Learned estimates of DFT results for possibly hypothetical materials (not calculations).

Hf3Fe deposited on amorphous ZrO2 | ML-r²SCAN (remark: a learned potential made the glass) | work of separation with slabs frozen at the interface geometry 4.15 J m-2
Re3Be deposited on amorphous ZrO2 | ML-r²SCAN (remark: a learned potential made the glass) | work of separation with slabs frozen at the interface geometry 3.07 J m-2
Hf3Mo deposited on amorphous Al2O3 | ML-r²SCAN (remark: a learned potential made the glass) | work of separation with slabs frozen at the interface geometry 3.74 J m-2
Os3Ta deposited on amorphous Al2O3 | ML-r²SCAN (remark: a learned potential made the glass) | work of separation with slabs frozen at the interface geometry 2.35 J m-2